Estimated by a model fitted to DFT

Tb(0001) with a ZrRu(100) overlayer was studied in surrogate r2SCAN+rVV10, where its work per unit area to separate the interface into two free surfaces equals 4.27 J m⁻².
trigonal GeO<sub>2</sub>(10-10) with a Cr(100) overlayer was studied in surrogate r2SCAN+rVV10 (remark: this method failed a lab check: work of separation), where its work per unit area to separate the interface into two free surfaces equals 3.05 J m⁻².
Within surrogate r2SCAN+rVV10, TiAl<sub>3</sub>(112) with a Pd<sub>3</sub>S(001) overlayer is found to have a work per unit area to separate the interface into two free surfaces of 3.11 J m⁻².
Within surrogate r2SCAN+rVV10, ferroelectric orthorhombic HfO<sub>2</sub>(100) with a Pd(111) overlayer (remark: this method failed a lab check: work of separation) is found to have a work per unit area to separate the interface into two free surfaces of 1.41 J m⁻².
a film of Fe(110) on RuB<sub>2</sub>(110) (ruthenium diboride structure) was studied in surrogate r2SCAN+rVV10 (remark: this method has passed no lab check, and failed one on pairs that react), where its reversible work per unit area to separate the interface into two free surfaces equals 4.64 J m⁻².
VTc(111) with a Bi<sub>2</sub>Ru<sub>2</sub>O<sub>7</sub>(111) overlayer was studied in surrogate r2SCAN+rVV10, where its work per unit area to separate the interface into two free surfaces equals 3.69 J m⁻².
Within surrogate r2SCAN+rVV10, AgCuS(010) with a TlInS<sub>2</sub>(10-12) overlayer is found to have a work per unit area to separate the interface into two free surfaces of 0.76 J m⁻².
Sb<sub>2</sub>S<sub>3</sub>(100) with a BaMoO<sub>3</sub>(100) overlayer was studied in surrogate r2SCAN+rVV10 (remark: this method failed a lab check: work of separation), where its work per unit area to separate the interface into two free surfaces equals 0.85 J m⁻².
Within surrogate r2SCAN+rVV10, V<sub>3</sub>S(100) with a TiTc(110) overlayer is found to have a work per unit area to separate the interface into two free surfaces of 4.42 J m⁻².
Within surrogate r2SCAN+rVV10, Nb<sub>3</sub>B<sub>4</sub>(001) with a V<sub>3</sub>Si(100) overlayer is found to have a work per unit area to separate the interface into two free surfaces of 5.21 J m⁻².
Within surrogate r2SCAN+rVV10, Ba<sub>4</sub>Ta<sub>2</sub>O<sub>9</sub>(10-10) with a CuInO<sub>2</sub>(11-20) overlayer is found to have a work per unit area to separate the interface into two free surfaces of 0.76 J m⁻².
Within surrogate r2SCAN+rVV10, MoSe<sub>2</sub>(0001) with a TiAlN<sub>2</sub>(001) [rock salt (100)] overlayer (remark: this method failed a lab check: work of separation) is found to have a work per unit area to separate the interface into two free surfaces of 1.19 J m⁻².
ScPt<sub>3</sub>(111) with a WC(11-20) overlayer was studied in surrogate r2SCAN+rVV10, where its work per unit area to separate the interface into two free surfaces equals 4.84 J m⁻².
Ti<sub>2</sub>GaN(0001) with a TiRu(110) overlayer was studied in surrogate r2SCAN+rVV10, where its work per unit area to separate the interface into two free surfaces equals 4.97 J m⁻².
Within surrogate r2SCAN+rVV10, Al(100) with a Rh<sub>2</sub>P(111) overlayer is found to have a work per unit area to separate the interface into two free surfaces of 3.11 J m⁻².
Fm-3m Ag(110) on F-43m ZnS(110) was studied in surrogate r2SCAN+rVV10 (remark: this method failed a lab check: work of separation), where its work per unit area to separate the interface into two free surfaces equals 0.82 J m⁻².